A fitted model's guesses (not first-principles results):

LuAu3 (Pm-3m), (111) surface plane; ML-r²SCAN+rVV10; vacuum work function: 4.4 eV
Ni3PdSb3Al (R3); ML-r²SCAN; shear modulus: 49 GPa
Ba2CoH6 (Fm-3m); ML-r²SCAN; B_0: 39 GPa
interface of SrSn0.5Ti0.5O3 with CaHf0.5Sn0.5O3 grown on NdScO3(001); an ML model of a dielectric-dependent hybrid + spin-orbit coupling (remark: this method failed a lab check); hole barrier from SrSn0.5Ti0.5O3 into CaHf0.5Sn0.5O3: 0.4 eV
YPb2 on Si(111), with segregated Ga; ML-r²SCAN with HSE06 band edges (remark: this method failed a lab check); Schottky barrier height for electrons: 0.4 eV
film of Ti3Ir on GaSb(110); ML-r²SCAN; interface energy per unit area: 0.4 J/m^2
Li16Pa3Ta12SbO48 (P-1), Li-site Eu, in the growth that favours it most; ML-r²SCAN with HSE06 band edges (remark: further charges may be stable); ΔH_f (E_F = E_VBM + E_g/2): -0.2 eV
RbKSn2Sb2 (P3m1), (10-12) surface plane; ML-r²SCAN; hydrogen adsorption energy calculated with the r²SCAN functional: 0.1 eV